Surrogate-model predictions

rhombohedral NaInSe2(10-14) on orthorhombic SrSnO3(010) by ML-predicted r²SCAN+rVV10 → work of separation W_sep 1.3 J m⁻²
Ag(001) on TaC(110) (rock salt structure) by ML-predicted r²SCAN+rVV10 (remark: this method has passed no lab check, and failed one on pairs that react) → work of separation W_sep 2.5 J m⁻²
Pm-3m TiIr3(110) on Fm-3m GeTe(100) by ML-predicted r²SCAN+rVV10 (remark: this method failed a lab check: work of separation) → work of separation W_sep 3.17 J m⁻²
hexagonal Hf(10-11) on cubic V(100) by ML-predicted r²SCAN+rVV10 → work of separation W_sep 4.16 J m⁻²
cubic Th(100) on cubic MgO(100) by ML-predicted r²SCAN+rVV10 (remark: this method failed a lab check: work of separation) → work of separation W_sep 0.7 J m⁻²
orthorhombic BaPbO3(121) on cubic CsCl(110) by ML-predicted r²SCAN+rVV10 → work of separation W_sep 0.52 J m⁻²
cubic NbIr3(110) on orthorhombic BaB2Se6(001) by ML-predicted r²SCAN+rVV10 (remark: this method failed a lab check: work of separation) → work of separation W_sep 2.1 J m⁻²
cubic ScSe(100) on cubic RuGe(100) by ML-predicted r²SCAN+rVV10 (remark: this method failed a lab check: work of separation) → work of separation W_sep 2.11 J m⁻²